Machine-learning estimates, not calculations

wurtzite GaN (P63mc), K on Ga's site next to interstitial H
functional: estimated DFT-HSE06
E<sub>bind</sub> for K<sub>Ga</sub>′ + H<sub>i</sub><sup>•</sup> -> (K<sub>Ga</sub>–H<sub>i</sub>)<sup>×</sup> (energy released on pairing): 1.84 eV

GaSb-I, Be-Li pair (Be<sub>Ga</sub>–Li<sub>i</sub>)
functional: estimated DFT-HSE06
E<sub>bind</sub> for Be<sub>Ga</sub>′ + Li<sub>i</sub><sup>•</sup> -> (Be<sub>Ga</sub>–Li<sub>i</sub>)<sup>×</sup> (energy released on pairing): 0.26 eV

rutile SnO2 (P42/mnm), Li on Sn's site next to interstitial F
functional: estimated DFT-HSE06
E<sub>bind</sub> for p-type limit, E<sub>F</sub> = E<sub>v</sub> (energy released on pairing): 1.51 eV

monoclinic ZrO<sub>2</sub> (P2<sub>1</sub>/c), Be-Cu pair (Be<sub>Zr</sub>–Cu<sub>i</sub>)
functional: ML-estimated DFT-HSE06
E<sub>bind</sub> for Be<sub>Zr</sub>′′ + Cu<sub>i</sub>′ -> (Be<sub>Zr</sub>–Cu<sub>i</sub>)′′′ (energy released on pairing): 0.72 eV

4H-SiC, Mg-Mn pair (Mg<sub>Si</sub>–Mn<sub>i</sub>)
functional: ML-estimated DFT-HSE06
E<sub>bind</sub> for n-type limit, E<sub>F</sub> = E<sub>c</sub> (energy released on pairing): 0.8 eV

beta-Ga<sub>2</sub>O<sub>3</sub>, C-Na pair (C<sub>O</sub>–Na<sub>i</sub>)
functional: estimated DFT-HSE06
E<sub>bind</sub> for Fermi level at the host's own trapped hole's level (energy released on pairing): -1.8 eV

zircon-type HfSiO<sub>4</sub>, In-Ta pair (In<sub>Hf</sub>–Ta<sub>Si</sub>)
functional: surrogate DFT-HSE06
E<sub>bind</sub> for In<sub>Hf</sub><sup>×</sup> + Ta<sub>Si</sub><sup>•</sup> -> (In<sub>Hf</sub>–Ta<sub>Si</sub>)<sup>•</sup> (energy released on pairing): 0.21 eV

Si-I, La-O pair (La<sub>Si</sub>–O<sub>i</sub>)
functional: ML-DFT-HSE06
E<sub>bind</sub> for La<sub>Si</sub><sup>×</sup> + O<sub>i</sub><sup>×</sup> -> (La<sub>Si</sub>–O<sub>i</sub>)<sup>×</sup> (energy released on pairing): 0.65 eV

cubic diamond (C), vacancy-Cu pair (Vac<sub>C</sub>–Cu<sub>i</sub>)
functional: ML-DFT-HSE06
E<sub>bind</sub> for neutral defects (energy released on pairing): 7.04 eV

cubic Y<sub>2</sub>O<sub>3</sub>, Y-site B complexed with vanadium in an interstitial position
functional: ML-predicted DFT-HSE06
E<sub>bind</sub> for B<sub>Y</sub><sup>×</sup> + vanadium<sub>i</sub><sup>•</sup> -> (B<sub>Y</sub>–vanadium<sub>i</sub>)<sup>•</sup> (energy released on pairing): 1.47 eV

ceria (CeO2) (Fm-3m), N on O's site next to Sr on Ce's site
functional: estimated DFT-HSE06
E<sub>bind</sub> for N<sub>O</sub><sup>••</sup> + Sr<sub>Ce</sub>′′ -> (N<sub>O</sub>–Sr<sub>Ce</sub>)<sup>×</sup> (energy released on pairing): 0.99 eV

rutile TiO<sub>2</sub> (P4<sub>2</sub>/mnm), W-Mn pair (W<sub>Ti</sub>–Mn<sub>i</sub>)
functional: surrogate DFT-HSE06
E<sub>bind</sub> for W<sub>Ti</sub><sup>••</sup> + Mn<sub>i</sub><sup>•••</sup> -> (W<sub>Ti</sub>–Mn<sub>i</sub>)<sup>•••••</sup> (energy released on pairing): -0.02 eV

polar orthorhombic HfO<sub>2</sub> (Pca2<sub>1</sub>), Re-O pair (Re<sub>Hf</sub>–O<sub>i</sub>)
functional: ML-DFT-HSE06
E<sub>bind</sub> for Re<sub>Hf</sub>′′ + O<sub>i</sub>′′ -> (Re<sub>Hf</sub>–O<sub>i</sub>)′′′′ (energy released on pairing): -0.11 eV

HfZrO4 (Pc), F on O's site next to S on O's site, an ordered alloy
functional: ML-predicted DFT-HSE06
E<sub>bind</sub> for F<sub>O</sub>′ + S<sub>O</sub>′′ -> (F<sub>O</sub>–S<sub>O</sub>)′′′ (energy released on pairing): 0.57 eV

diamond-cubic Ge (Fd-3m), Zn on Ge's site next to a vacancy of Ge
functional: ML-DFT-HSE06
E<sub>bind</sub> for Zn<sub>Ge</sub>′′ + Vac<sub>Ge</sub><sup>×</sup> + 2 h⁺ -> (Zn<sub>Ge</sub>–Vac<sub>Ge</sub>)<sup>×</sup> (energy released on pairing): 1.34 eV

c-BN, O-Co pair (O<sub>N</sub>–Co<sub>i</sub>)
functional: ML-DFT-HSE06
E<sub>bind</sub> for n-type limit, E<sub>F</sub> = E<sub>c</sub> (energy released on pairing): 1.53 eV

Mg1 O1 (Fm-3m), N-Sn pair (N<sub>O</sub>–Sn<sub>Mg</sub>)
functional: ML-estimated DFT-HSE06
E<sub>bind</sub> for p-type limit, E<sub>F</sub> = E<sub>v</sub> (energy released on pairing): -1.48 eV

alpha-quartz SiO<sub>2</sub>, K-K pair (K<sub>i</sub>–K<sub>i</sub>)
functional: surrogate DFT-HSE06
E<sub>bind</sub> for neutral defects (energy released on pairing): 3.9 eV

wurtzite AlN, Al-Nb pair (Al<sub>N</sub>–Nb<sub>Al</sub>)
functional: ML-estimated DFT-HSE06
E<sub>bind</sub> for Al<sub>N</sub><sup>×</sup> + Nb<sub>Al</sub><sup>×</sup> -> (Al<sub>N</sub>–Nb<sub>Al</sub>)<sup>×</sup> (energy released on pairing): 2.73 eV

2H-MoS2 (P63/mmc), In on Mo's site next to Te on S's site
functional: ML-estimated DFT-HSE06
E<sub>bind</sub> for In<sub>Mo</sub>′ + Te<sub>S</sub><sup>×</sup> + h⁺ -> (In<sub>Mo</sub>–Te<sub>S</sub>)<sup>×</sup> (energy released on pairing): 0.28 eV

cubic GaP, Be-Be pair (Be<sub>Ga</sub>–Be<sub>Ga</sub>)
functional: ML-estimated DFT-HSE06
E<sub>bind</sub> for p-type limit, E<sub>F</sub> = E<sub>v</sub> (energy released on pairing): -0.4 eV

β-Si<sub>3</sub>N<sub>4</sub>, P-Re pair (P<sub>Si</sub>–Re<sub>Si</sub>)
functional: ML-estimated DFT-HSE06
E<sub>bind</sub> for P<sub>Si</sub>′ + Re<sub>Si</sub><sup>×</sup> -> (P<sub>Si</sub>–Re<sub>Si</sub>)′ (energy released on pairing): 1.12 eV

Ga1 In1 O4 Zn1 (P2/m), Al-F pair (Al<sub>In</sub>–F<sub>i</sub>), atomically ordered alloy
functional: estimated DFT-HSE06
E<sub>bind</sub> for Al<sub>In</sub><sup>×</sup> + F<sub>i</sub><sup>×</sup> -> (Al<sub>In</sub>–F<sub>i</sub>)<sup>×</sup> (energy released on pairing): 0.46 eV

zinc-blende GaAs (F-43m), Na-Ti pair (Na<sub>Ga</sub>–Ti<sub>Ga</sub>)
functional: ML-predicted DFT-HSE06
E<sub>bind</sub> for Na<sub>Ga</sub>′′ + Ti<sub>Ga</sub><sup>×</sup> -> (Na<sub>Ga</sub>–Ti<sub>Ga</sub>)′′ (energy released on pairing): 0.11 eV